At the ML-PBEsol level, PdSn9 (P4/nmm) shows an E of 47.4 GPa.

According to ML-r²SCAN, Al2CdS3Se (P1) has an E of 57 GPa.

At the ML-r²SCAN level, Ir3P (P4/nmm) shows an E of 358 GPa.

According to ML-r2SCAN+rVV10, AcYbSe3 (Cmcm) has an E of 69 GPa.

According to ML-r²SCAN, Zr3TaAl2C2 (P3m1) has an E of 258 GPa.

According to ML-r2SCAN+U+rVV10, Br8CoF5IMo (P-1) has an E of 17.6 GPa.

At the ML-r²SCAN level, NaGa4Cu7Sb4O16 (Imm2) shows an E of 97 GPa.

According to ML-r²SCAN, Si2TeO5 (C2/c) has an E of 51 GPa.

At the ML-r²SCAN level, AlPd6Ti5 (P4/mmm) shows an E of 144 GPa.

At the ML-r2SCAN+rVV10 level, Na6ZnZr3Si2O8(PO4)4 (P1) shows an E of 113 GPa.

According to ML-r²SCAN, Co2Os (Immm) has an E of 340 GPa.

According to ML-r²SCAN, KCaGaF6 (P-31c) has an E of 38.9 GPa.

According to ML-r2SCAN+U, Cd2Ba3O8 (Cm) has an E of 79 GPa.

According to ML-r²SCAN, Br3Ge (R-3) has an E of 12.0 GPa.

According to ML-r²SCAN, AuIn3La6 (P2_1/m) has an E of 41.0 GPa.

According to ML-r²SCAN, Ba12Ag6Sn (Im-3) has an E of 20.8 GPa.